Surrogate-model predictions

ML-predicted HSE06 predicts that a Hf_In substitution next to a missing phosphorus atom in zinc-blende InP has a binding energy for Hf_In(+1) + v_P(-1) → Hf_In–v_P(0) of 0.44 eV.
surrogate HSE06 predicts that Li at a site normally held by Si adjacent to interstitial H in α-quartz SiO2 has a Fermi-level-dependent binding energy at the valence band's top of 0.8 eV.
estimated r2SCAN gives the -1 state of P substituting O and migrating via a O vacancy in MgO (rock-salt) a kinetic barrier to long-range diffusion of 4.9 eV.
estimated HSE06 predicts that Be on Cu's site next to S on O's site in cuprite Cu2O has a charge-conserving binding energy for Be_Cu(0) + S_O(0) → Be_Cu–S_O(0) of 0.26 eV.
ML-HSE06 gives the K_Si-Ti_Hf complex in hafnon (HfSiO4) (remark: shallow levels aren't counted) a location of ε(-3/-4) above the valence band edge of 5.28 eV.
estimated HSE06 predicts that a H_i interstitial beside fluorine on the carbon site in diamond has an association energy for F_C(+1) + H_i(0) → F_C–H_i(+1) of 4.07 eV.
surrogate HSE06 predicts that a Cu atom at an interstitial site beside a V_Sn vacancy in tetragonal rutile SnO2 (remark: shallow levels aren't counted) has an energy of the +1/-1 transition above the valence band top of 1.31 eV.
ML-predicted HSE06 predicts that the Ge_Ga-Na_Ga pair in β-Ga2O3 (remark: shallow levels aren't counted) has a thermodynamic +1/0 level above the valence band of 0.81 eV.